| Formula | Symmetry | Method | Remark | Result |
|---|---|---|---|---|
| AcAg4As3Se8 | C2 | ML-r²SCAN+rVV10 | - | c-axis electron effective mass 0.47 m₀ |
| calcium manganite (CaMnO3) | Pm-3m | ML-r²SCAN+U | - | Debye temp. (from avg. phonon frequency) 678 K |
| P63/mmc Nb2GaC(0001) on P6422 TaSi2(0001) | - | ML-r²SCAN+rVV10 | - | ΔΦ (Nb2GaC relative to TaSi2) 0.56 eV |
| Ti-Ta-Nb compound TiTa5Nb4 | C2/m | ML-r2SCAN | - | −Re(ε)/Im(ε) at a wavelength of 633 nm 0.47 |
| GeSF2 | Pnna | ML-r²SCAN with spin–orbit coupling | - | CB spin-splitting coefficient α 0.0000 eV Å |
| CeMg | Pm-3m | ML-r2SCAN | - | R(650 nm) 58.6 % |
| Al(001)/SrSnO3(001) interface | - | ML-r²SCAN+rVV10 | this method failed a lab check | Young–Dupré contact angle 34 ° |
| scandium disilicide (ScSi2) | P6/mmm | ML-r2SCAN | - | stiffness matrix element C44 55.8 GPa |
| BaMoSe3 | C2221 | ML-r²SCAN+U and PBEsol+U | - | electronic dipole polarizability 26.6 Å³ per formula unit |
| Co3AuO6 (cobalt gold oxide) | Cmmm | ML-r2SCAN | - | interband ε_2 at 3 eV 7.76 |
| Li8CeTe3S3 | Ama2 | ML-r2SCAN | - | m_h* (DOS) 2.07 m₀ |
| YTi6Si2 | P4/mmm | ML-r2SCAN | - | fraction of incident sunlight absorbed by an opaque specimen 42.7 % |
| Ag-Zn-Ga compound Ag2ZnGa2 | Cmc21 | ML-r2SCAN | - | minimum Drude plasma frequency over polarization directions 5.42 eV |
| NiPuTe3 (nickel plutonium telluride) | Pnma | ML-r²SCAN+rVV10 | - | D(E_F) 0.481 per eV per atom |
| Ag2Sc2SiS6 | P-1 | ML-GW (G₀W₀@r²SCAN) | - | estimated minimum direct band gap with spin-orbit coupling 3.03 eV |
| Ba4Ca4Zr3Ru3O20 | P222 | ML-PBEsol+U | - | IR intensity of the most intense mode 5283 km/mol |
| SrLa4YScTe11 | Pm-3m | ML-r²SCAN+rVV10 | - | interband ε_2 at 3 eV 10.7 |
| ordered Cs0.375K0.625H | R-3m | ML-r²SCAN with spin–orbit coupling | - | conduction-band spin splitting 0.0 meV |
| Ti2SO3 | C2/c | ML-r²SCAN+rVV10 | - | phonon contribution to the Helmholtz free energy (T = 298 K) 40 meV atom⁻¹ |
| Na3CaAl5O10 (sodium calcium aluminum oxide) | P-1 | ML-r2SCAN | - | energy separation to the next conduction band 2.09 eV |
| InAs0.8125Sb0.1875/AlAs0.0625Sb0.9375 on GaSb(001) | - | ML-HSE06 with spin–orbit coupling | - | estimated bandgap of AlAs0.0625Sb0.9375 1.50 eV |
| Ca9Ge3N2 | P-3m1 | ML-r2SCAN | - | phonon contribution to the Helmholtz free energy (T = 100 K) 30.8 meV atom⁻¹ |
| HfIrGe3 (hafnium iridium germanide) | I4mm | ML-r2SCAN | - | volume-specific absorption cross-section σ_abs/V of a small sphere in H₂O (700–1350 nm) 3.39 μm²/μm³ |
| Ca4PtGa | I422 | ML-r2SCAN | - | speed of sound (longitudinal) 3.78 km/s |
| Ti2InSe (titanium indium selenide) | Cm | ML-r²SCAN+rVV10 | - | mean atomic volume 19.2 Å³ per atom |
| Cs4SrCa2MgAu3 | P4/mmm | ML-r2SCAN | - | hyperbolic window width 0.000 eV |
| Pd6Ge2P | Pm | ML-r2SCAN | - | root-mean-square Fermi velocity 6.11 ×10⁵ m/s |
| Ba-Mg-In-Hg compound Ba2Mg3In4Hg | Pm | ML-r2SCAN | - | lowest plasmon frequency 9.9 eV |
| tetragonal CdSnAs2(100) on top of tetragonal AgYTe2(001) | - | ML-r²SCAN+rVV10 | - | shortest distance across the interface 2.73 angstrom |
| Ba3Ca2V5Zn2Cd3Ag5 | Amm2 | ML-r2SCAN | probably metallic, and in good metals electrons carry most of the heat | minimum lattice contribution to the thermal conductivity 0.461 W/(m K) |
| HfSnF6 | P2/c | ML-r²SCAN+rVV10 | - | phonon contribution to the Helmholtz free energy (T = 100 K) 44.8 meV atom⁻¹ |
| Eu3Ta4Ge4 (europium tantalum germanide) | I-43m | ML-r2SCAN | - | maximum local magnetic moment 7.1 μB |